Estimated by a model fitted to DFT

When a film of LaCd (100) (Pm-3m) on Rb₂PtC₂ (10-10) (P-3m1) is calculated with estimated r2SCAN+rVV10 (remark: this method failed a lab check: work of separation), the work of separation W_sep is 0.31 J/m².
When a film of NdMg₂ (111) (Fd-3m) on Ag₃Sn (100) (Pmmn) is calculated with estimated r2SCAN+rVV10, the work of separation W_sep is 1.97 J/m².
When a film of Ti (10-10) (P6₃/mmc) on TaO₂ (110) (P4₂/mnm) is calculated with estimated r2SCAN+rVV10, the work of separation W_sep is 4.28 J/m².
When P63/mmc YCuO2(11-22) on Fm-3m GeTe(100) is calculated with estimated r2SCAN+rVV10, the work of separation W_sep is 0.73 J/m².